TlGe2S2 in I4/mmm, (114) surface by an ML model of the study of adsorption in HSE06+D4 (starting from r2SCAN's structures) → HSE06+D4 adsorption energy of oxygen 0.8 eV
Cu₃Ga in Cmcm, (010) facet by ML-DFT-r2SCAN → CO adsorption energy using the regularized-restored SCAN (r²SCAN) functional -0.7 eV
RaZn₃ in Pnma, (101) facet by ML-RPBE → ΔE_OH* (RPBE) -1.2 eV
NdZr₂Ge₂ in I4/mmm, (103) facet by ML-DFT-r2SCAN → E_ads(F) from r2SCAN -2.9 eV
Ag₂ErGaO₄ in P3̄m1, (101̄0) facet by an ML model of the study of adsorption in HSE06+D4 (starting from r2SCAN's structures) → HSE06-D4 adsorption energy of CO -0.5 eV
NiScSi₂ in P2₁/m, (011) facet by ML-DFT-r2SCAN → OH adsorption energy using the regularized-restored SCAN (r²SCAN) functional -1.7 eV
CoCuAl₃ in P4/nmm, (102) facet by ML-DFT-r2SCAN → CO adsorption energy using the regularized-restored SCAN (r²SCAN) functional -1.9 eV
Fe₁₆Cd₈P₁₁ in R3̄m, (011̄5) facet by ML-RPBE → E_ad of C using RPBE 2.4 eV
Sc₂AgGa₃ in R3̄m, (0001) facet by ML-RPBE → E_ad of N using RPBE -0.8 eV
Ti₂CoNi₉ in C2, (110) facet by an ML model of the study of adsorption in HSE06 (starting from r2SCAN+rVV10's structures) → adsorption energy E_ads of C at the HSE06 level 1.6 eV
YMg₂Zn₉ in R3̄m, (011̄5) facet by ML-RPBE → ΔE_CO* (RPBE) -0.7 eV
NbRh₇ in P6̄m2, (0001) facet by an ML model of the study of adsorption in HSE06+D4 (starting from r2SCAN's structures) → HSE06+D4 adsorption energy of oxygen -0.3 eV
Tl₂Sb₂SeS₃ in P1̄, (11̄1) facet by ML-RPBE → E_ad of H using RPBE 0.9 eV
Zr₂PtSe₆ in C222, (101) facet by an ML model of the study of adsorption in HSE06+D4 (starting from r2SCAN+rVV10's structures) → HSE06+D4 adsorption energy of sulfur -0.3 eV
Ir₅CuZn₆ in Cmmm, (100) facet by an ML model of the study of adsorption in HSE06 (starting from r2SCAN's structures) → OH adsorption energy (HSE06) 0.1 eV
In₂Ga₃Fe₃Te₄Pd₃ in Immm, (010) facet by ML-RPBE → E_ad of N using RPBE 1.5 eV